Predictions of a model fitted to DFT for possibly hypothetical materials (not calculations).

When AcIr3 (R-3m) is calculated with ML-r2SCAN, the rms electron group velocity at E_F is 2.60 ×10⁵ m/s.
When La4GeBiS2 (P2/m) is calculated with ML-r2SCAN+rVV10, the rms electron group velocity at E_F is 5.94 ×10⁵ m/s.